1. TiSnS3 in Pnma, at T = 300 K: ML-r²SCAN+rVV10 median lifetime (heat carriers) 4.9 ps
2. HfTi2O6 in C2/c, at T = 300 K: ML-DFT-r2SCAN median lifetime (heat carriers) 7.1 ps
3. PbGa2S4 in Cccm, at T = 300 K: ML-DFT-r2SCAN median lifetime (heat carriers) 2.37 ps
4. Ba3In(SN)3 in P63/m, at T = 300 K: ML-DFT-r2SCAN median lifetime (heat carriers) 11.1 ps
5. Mg4MnAl2Cu2S9 in I-4, at 300 K: ML-DFT-r2SCAN median lifetime (heat carriers) 47 ps
6. V2Mn2O4F in P2/c, at T = 300 K: ML-DFT-r2SCAN median lifetime (heat carriers) 8.2 ps
7. Mg4As2O9 in P-3c1, at T = 300 K: ML-DFT-r2SCAN median lifetime (heat carriers) 9.9 ps
8. MgCdTe2 in P-1, at T = 300 K: ML-DFT-r2SCAN median lifetime (heat carriers) 34.4 ps
9. HgZnTe2 in P-4m2, at T = 300 K: ML-DFT-r2SCAN median lifetime (heat carriers) 10.4 ps
10. Ti3SnO7 in P21, at T = 300 K: ML-DFT-r2SCAN median lifetime (heat carriers) 4.8 ps
11. CsNi3O2 in P-3m1, at 300 K: ML-DFT-r2SCAN median lifetime (heat carriers) 3.28 ps
12. K2NiTe2 in Ibam, at T = 300 K: ML-r²SCAN+rVV10 median lifetime (heat carriers) 8.4 ps
13. Ca2ScAlO5 in Cmc21, at T = 300 K: ML-DFT-r2SCAN median lifetime (heat carriers) 3.73 ps
14. BaTb2O4 in Cmcm, at 300 K: ML-r²SCAN+U median lifetime (heat carriers) 12.2 ps
15. K2YbP4O12 in I-4, at 300 K: ML-DFT-r2SCAN median lifetime (heat carriers) 3.19 ps
16. MgCe2CoS5 in Pm, at 300 K: ML-DFT-r2SCAN median lifetime (heat carriers) 6.6 ps
17. NaCaCoF6 in P-31c, at 300 K: ML-r²SCAN+U median lifetime (heat carriers) 4.2 ps
18. TiIrAs in F-43m, at T = 300 K: ML-DFT-r2SCAN median lifetime (heat carriers) 31.2 ps
19. CaSr2As2 in P-3m1, at 300 K: ML-r²SCAN+rVV10 median lifetime (heat carriers) 4.9 ps
20. CdGeAsP in I212121, at T = 300 K: ML-DFT-r2SCAN median lifetime (heat carriers) 99 ps
21. HfTa(AsO4)3 in R3c, at 300 K: ML-DFT-r2SCAN median lifetime (heat carriers) 1.76 ps
22. ZrP2N6 in P42/m, at 300 K: ML-DFT-r2SCAN median lifetime (heat carriers) 13.5 ps
23. Mg2SeO in P-4m2, at T = 300 K: ML-DFT-r2SCAN median lifetime (heat carriers) 14.3 ps
24. IrSi3As3 in P21, at T = 300 K: ML-DFT-r2SCAN median lifetime (heat carriers) 69 ps
25. Sr2NbPtO6 in P21/c, at T = 300 K: ML-DFT-r2SCAN median lifetime (heat carriers) 5.8 ps
26. MgMnV(PO4)2F2 in P-1, at 300 K: ML-r²SCAN+U median lifetime (heat carriers) 4.5 ps
27. CsKAl2F12 in P312, at T = 300 K: ML-DFT-r2SCAN median lifetime (heat carriers) 1.42 ps
28. Ca2MnS3 in Pnma, at T = 300 K: ML-r²SCAN+rVV10 median lifetime (heat carriers) 4.5 ps
29. FeAsP in P21/c, at 300 K: ML-DFT-r2SCAN median lifetime (heat carriers) 19.1 ps
30. Ag2ZnSiS4 in I-42m, at 300 K: ML-DFT-r2SCAN median lifetime (heat carriers) 4.8 ps
31. AsPPbSe3S3 in P21, at T = 300 K: ML-r²SCAN+rVV10 median lifetime (heat carriers) 9.4 ps
32. MgPtTeO6 in C2, at T = 300 K: ML-DFT-r2SCAN median lifetime (heat carriers) 16.7 ps